Estimated by a model fitted to DFT

The Sc_Zr–In_Zr complex in monoclinic ZrO2 in P21/c, monoclinic was studied in surrogate HSE06 hybrid DFT, where its pairing energy ((In_Zr–Sc_Zr)[−2] from In_Zr[−1] + Sc_Zr[−1], positive means attraction) equals -0.14 eV. Na on Hf's site next to Ti on Hf's site in monoclinic HfO2 in P21/c was studied in ML-HSE06 hybrid DFT, where its pairing energy (Fermi level at the host's own trapped hole's level, positive means attraction) equals 0.17 eV. The B_Ga–B_Ga complex in GaN was studied in ML-estimated HSE06 hybrid DFT, where its pairing energy (Fermi energy at the valence band edge, positive means attraction) equals 0.47 eV. Within ML-predicted HSE06 hybrid DFT, Sn on Si's site next to a vacancy of Si in 4H-SiC in P63mc is found to have a pairing energy ((Sn_Si–V_Si)[−4] from Sn_Si[0] + V_Si[−4], positive means attraction) of 0.2 eV. Within ML-estimated HSE06 hybrid DFT, the Au_Si–Ag_Si complex in Si is found to have a pairing energy ((Ag_Si–Au_Si)[−1] from Ag_Si[0] + Au_Si[−1], positive means attraction) of 1.71 eV. Lu on Hf's site next to a vacancy of Hf in HfZrO4 in Pc (an ordered alloy) was studied in ML-HSE06 hybrid DFT, where its pairing energy (Fermi energy at mid-gap, positive means attraction) equals -0.48 eV. A defect pair of a vanadium interstitial defect and a C vacancy in diamond (C) was studied in ML-HSE06 hybrid DFT, where its pairing energy ((V_C–vanadium_i)[0] from V_C[−1] + vanadium_i[+1], positive means attraction) equals 7.56 eV. Within estimated HSE06 hybrid DFT, the Zn_Ga–P_O complex in beta-Ga2O3 is found to have a pairing energy ((P_O–Zn_Ga)[+2] from P_O[+3] + Zn_Ga[−1], positive means attraction) of 1.72 eV. Within ML-estimated HSE06 hybrid DFT, Be on Al's site next to N on O's site in alpha-Al2O3 in R-3c is found to have a pairing energy ((Be_Al–N_O)[−2] from Be_Al[−1] + N_O[−1], positive means attraction) of -0.74 eV. The V_As–Ge_Ga complex in GaAs was studied in ML-estimated HSE06 hybrid DFT, where its pairing energy (neutral defects, positive means attraction) equals 1.48 eV. The Cl_O–Ca_Y complex in C-type Y2O3 was studied in surrogate HSE06 hybrid DFT, where its pairing energy (Fermi energy at mid-gap, positive means attraction) equals 0.74 eV.